Estimated by a model fitted to DFT

At the ML-estimated r2SCAN level, Cr in interstitial configuration with charge +3 in SiC (space group P63mc) (4H) shows a rate-limiting migration barrier of 3.02 eV.

According to estimated r2SCAN, Ca_C with a neighbouring V_C in TiC (rock-salt) has an energy barrier for diffusion (excluding formation) of 4.51 eV.